monoclinic FeTi2Ge2 (C2/m), (20-1) surface
functional: ML-r²SCAN
γ_surf: 1.33 J/m^2

tetragonal TiMnCu2S4 (I-42m), (101) surface
functional: ML-r²SCAN
ionisation energy: 5.65 eV

monoclinic Ir2Mn (Cm), (20-1) surface
functional: ML-BEEF-vdW, on RPBE's structures
O adsorption energy (BEEF-vdW): -0.06 eV

triclinic Ga2NaF7 (P-1)
functional: ML-HSE
predicted band gap: 7.55 eV

interface between palladium(111) and B-type pentoxide-type niobium pentoxide (111)
functional: ML-r2SCAN+rVV10 with HSE06 band edges
n-type SBH: 0.99 eV

trigonal Ti3PoBr7 (P3m1)
functional: ML-r2SCAN+U+rVV10
effective mass of a hole (m*h): 5.0 m₀

BaSi2O5 (Pnma), P on Si's site
functional: ML-r2SCAN with HSE06 band edges
remark: further charges may be stable
donor level (+1/0) above Ev: 4.99 eV

hexagonal SrGeSi3O9 (P-6c2), temperature: 300 K
functional: ML-r²SCAN
lattice thermal conductivity without isotope scattering: 4.5 W m-1 K-1

tetragonal MoNd2O6 (P4/n)
functional: ML-r²SCAN
average linear thermal expansion coefficient at 300 K: 10.3 ×10⁻⁶ K⁻¹

triclinic Sn2S3O12 (P-1)
functional: ML-r²SCAN
effective mass of a hole (m*h): 5.8 m₀

Mn2PbAs (P-3m1)
functional: ML-r²SCAN
free-carrier plasma frequency: 3.86 eV

monoclinic Cr2Si3O10 (Cm)
functional: ML-r2SCAN+U+rVV10
bulk modulus B0: 71 GPa

YIn/AlGaN2(000-1) interface
functional: ML-r²SCAN
interfacial energy σ: 0.34 J/m^2

rhombohedral AgNaKCsC2O6 (R3c), O vacancy
functional: ML-HSE
remark: further charges may be stable
acceptor level (0/−1) above Ev: 3.96 eV

RbClO4 (I41/a), (001) surface
functional: ML-r²SCAN
γ_surf: 0.14 J/m^2

rhombohedral Mg7C9O24 (R3)
functional: ML-r²SCAN
bulk modulus B0: 91 GPa

tetragonal SnRhAu2Li4 (P4/mmm)
functional: ML-r²SCAN
predicted band gap: 0.00 eV

cubic InNi4Y (F-43m)
functional: ML-r²SCAN
electrical resistivity at 300 K: 26.5 uOhm cm

tetragonal Ge2CuIn (I-4m2)
functional: ML-r²SCAN
free-carrier plasma frequency: 5.05 eV

triclinic RuIr3Br2Cl10 (P-1)
functional: ML-r²SCAN
enthalpy of formation: -0.65 eV per atom

Bi3O2SeSBr (P4/nmm)
functional: ML-r2SCAN+rVV10
enthalpy of formation: -0.97 eV per atom

orthorhombic Rb2PtC4S4 (Imma)
functional: ML-r²SCAN
effective mass of a hole (m*h): 1.92 m₀

monoclinic Zr2O (C2)
functional: ML-r²SCAN
average linear thermal expansion coefficient at 300 K: 7.3 ×10⁻⁶ K⁻¹

amorphous Al60Hf23Ti17 oxide
functional: ML-r2SCAN+rVV10
remark: a learned potential made the glass
ρ: 5.12 g/cm^3

amorphous silicon titanium oxide (Ti/(Si+Ti) = 0.37)
functional: ML-r²SCAN
remark: a learned potential made the glass
formation energy E_f: -2.94 eV per atom

Sr2AgZnF8 (P-1)
functional: ML-HSE
electronic contribution to the dielectric constant: 2.34

a-NbSiZrOx (Nb:Si:Zr = 64:25:11)
functional: ML-r²SCAN
remark: a learned potential made the glass
low-frequency dielectric constant: 15.4

zinc gallate (100)/zirconium silicate (100)
functional: ML-r2SCAN+rVV10 with HSE06 band edges
valence band offset ΔEv (positive if lower in the substrate): -0.05 eV

VSe3 (Cmcm)
functional: ML-r²SCAN
rigidity modulus: 21.9 GPa

α-ZnSO4, (100) surface, from the bulk band edges
functional: ML-r²SCAN
ionisation energy: 8.58 eV

cubic NbZrBaNaO6 (F-43m), (110) surface
functional: ML-r²SCAN
ionisation energy: 6.31 eV

tetragonal Co2TeO6 (P42/mnm), (110) surface, from the bulk band edges
functional: ML-HSE
ionisation energy: 8.56 eV